A fitted model's guesses for real and hypothetical materials (not calculations)

Crystal & Symmetry & System & Theory & Remark & Result \\
\hline
Ag(111) [Fm$\bar{3}$m]/SiC$_2$N$_4$(110) [Pn$\bar{3}$m] junction & - & - & ML-r2SCAN+rVV10 & this method failed a lab check & work per unit area to separate the interface into two free surfaces 0.5 J/m^2 \\
bilayer VIrTe4 & - & - & ML-r2SCAN+rVV10 & this method failed a lab check & energy per unit area required to separate the layers 0.41 J/m^2 \\
a-Ti$_{0.8}$Hf$_{0.2}$O$_2$ deposited on InAs & - & - & ML-r2SCAN with hybrid band edges & a learned potential made the glass; this method failed a lab check & conduction-band offset ΔE$_c$ (Ti$_{0.8}$Hf$_{0.2}$O$_2$ minus InAs) 2.1 eV \\
LuSiAg$_9$HgTe$_9$ & Cmcm, #63 & - & ML-DFT (r2SCAN) & - & shear modulus of elasticity 14 GPa \\
Fe$_3$Co$_{21}$H$_{16}$ & Immm, #71 & - & ML-DFT (r2SCAN) & - & heat of formation 0.1 eV per atom \\
Ca$_2$Mg$_7$Co$_5$Ni$_5$Ag$_7$ (110) & Imm2, #44 & - & ML-DFT (r2SCAN) & - & specific surface energy 1.2 J/m^2 \\
a-Si$_{0.9}$Lu$_{0.1}$O$_{1.95}$ deposited on InAlAs$_2$ & - & - & ML-r2SCAN with hybrid band edges & a learned potential made the glass; this method failed a lab check & conduction-band offset ΔE$_c$ (Si$_{0.9}$Lu$_{0.1}$O$_{1.95}$ minus InAlAs$_2$) 3.2 eV \\
Bi$_{10}$Se$_3$ & R$\bar{3}$m, #166 & - & ML-r2SCAN+rVV10 & - & bulk modulus B$_0$ 37 GPa \\
YCuS$_2$(100) [Pnma] covered by Pt(110) [Fm$\bar{3}$m] & - & - & ML-r2SCAN+rVV10 with HSE06 band edges & this method failed a lab check & Schottky barrier Φ$_n$ 1.4 eV \\
In$_2$Ti$_5$O$_3$ (01$\bar{1}$8) & R$\bar{3}$m, #166 & - & ML-DFT (r2SCAN) & - & specific surface energy 1.3 J/m^2 \\
Ti$_5$Se$_4$(100) [I4/m]/InP(111)A [F$\bar{4}$3m] junction, fit 2 & - & - & ML-r2SCAN+rVV10 & this method failed a lab check & work per unit area to separate the interface into two free surfaces 0.7 J/m^2 \\
Hf$_{20}$Cd$_5$Sb$_6$N$_9$ & R$\bar{3}$m, #166 & - & ML-r2SCAN+rVV10 & - & estimated electronic band gap 0.0 eV \\
Sc$_9$Hf$_4$Ga$_7$Si$_{16}$ (11$\bar{2}$0) & R3m, #160 & - & ML-DFT (r2SCAN) & - & CH$_3$ adsorption energy (r2SCAN) -0.1 eV \\
Li2AgSbS4 & I-4 & at 300 K & ML-DFT (r2SCAN) & - & lattice contribution to thermal conductivity in the isotopically pure limit 1.8 W/(m K) \\
Cu$_2$WO$_4$ & C2/c, #15 & - & ML-DFT (r2SCAN) & - & static dielectric constant 13 \\
Cr(110) bonded to MgSiN$_2$(010) & - & - & ML-r2SCAN+rVV10 & this method failed a lab check & reversible work per unit area to separate the interface into two free surfaces 2.6 J/m^2 \\
RhGe & Pnma & - & ML-r2SCAN, quasi-harmonic to first order & - & r²SCAN orientation-averaged coefficient of linear thermal expansion at 300 K 10 ppm/K \\
Zr$_3$TiGe$_4$O$_{12}$ & Pm, #6 & - & ML-r2SCANh & - & static dielectric constant 17 \\
BaSr$_2$Al$_2$P$_4$ (100) & C2/m, #12 & - & ML-r2SCAN+rVV10 & - & ionization potential 3.8 eV \\
Ti2Ta2C2Bi & P63/mmc & - & ML-DFT (r2SCAN) & - & shear modulus of elasticity 78 GPa \\
P3121 Te(10-10) on Fm-3m ThGe(100) & - & - & ML-r2SCAN+rVV10 & this method failed a lab check & work per unit area to separate the interface into two free surfaces 1.2 J/m^2 \\
La$_3$Ag$_6$Pb$_5$ & Immm, #71 & - & ML-r2SCAN+rVV10 & - & bulk modulus B$_0$ 71 GPa \\
AgGaS$_2$ & I$\bar{4}$2d, #122 & - & ML-DFT (r2SCAN) & - & static dielectric constant 9 \\
MoAsS$_2$ & P3, #143 & - & ML-hybrid DFT (HSE06) & - & estimated electronic band gap 1.3 eV \\